Task: estimate the ML-DFT-r2SCAN result for monoclinic Sr$_{3}$Ga$_{2}$S$_{6}$ in #15 (for T = 300 K).
Answer: isotopically pure lattice thermal conductivity 1.12 W m⁻¹ K⁻¹

Q: What does ML-DFT-r2SCAN give for monoclinic Sc$_{12}$SnO$_{20}$ in #12 (for T = 300 K)?
A: The isotopically pure lattice thermal conductivity is 8.8 W m⁻¹ K⁻¹.

Task: estimate the ML-r2SCAN+U result for triclinic LiLuMnTl$_{4}$Cl$_{10}$ in #2 (for T = 300 K).
Answer: isotopically pure lattice thermal conductivity 0.38 W m⁻¹ K⁻¹

Task: estimate the ML-DFT-r2SCAN result for orthorhombic Rb$_{4}$Li$_{4}$SnGeO$_{8}$ in #28.
Answer: lattice contribution to the thermal conductivity at 300 K (directional average, single isotope per element, r2SCAN + BTE) 0.99 W m⁻¹ K⁻¹

Task: estimate the ML-DFT-r2SCAN result for cubic ordered AlP$_{0.125}$As$_{0.875}$ in #216 (for T = 300 K).
Answer: isotopically pure lattice thermal conductivity 71 W m⁻¹ K⁻¹

Q: What does ML-DFT-r2SCAN give for monoclinic Ga$_{2}$Se$_{2}$S in #9?
A: The lattice contribution to the thermal conductivity at 300 K (directional average, single isotope per element, r2SCAN + BTE) is 5.3 W m⁻¹ K⁻¹.

Q: What does ML-r2SCAN+rVV10 give for tetragonal Cd$_{2}$GeSe$_{4}$ in #121 (for T = 300 K)?
A: The isotopically pure lattice thermal conductivity is 2.79 W m⁻¹ K⁻¹.

Q: What does ML-DFT-r2SCAN give for orthorhombic GaTiSbO$_{6}$ in #60?
A: The lattice contribution to the thermal conductivity at 300 K (directional average, single isotope per element, r2SCAN + BTE) is 9.8 W m⁻¹ K⁻¹.

Task: estimate the ML-DFT-r2SCAN result for tetragonal BeMg$_{4}$Te$_{5}$ in #82 (temperature: 300).
Answer: lattice contribution to the thermal conductivity at 300 K (directional average, single isotope per element, r2SCAN + BTE) 13.3 W m⁻¹ K⁻¹

Task: estimate the ML-r2SCAN+rVV10 result for rhombohedral RbSmSe$_{2}$ in #166 (for T = 300 K).
Answer: isotopically pure lattice thermal conductivity 3.4 W m⁻¹ K⁻¹

Q: What does ML-DFT-r2SCAN give for triclinic NaAl$_{4}$Ni$_{3}$SO$_{15}$ in #1 (temperature: 300)?
A: The lattice contribution to the thermal conductivity at 300 K (directional average, single isotope per element, r2SCAN + BTE) is 7.0 W m⁻¹ K⁻¹.

Task: estimate the ML-r2SCAN+rVV10 result for orthorhombic HfZrCl$_{2}$O$_{9}$ in #29 (for T = 300 K).
Answer: isotopically pure lattice thermal conductivity 1.13 W m⁻¹ K⁻¹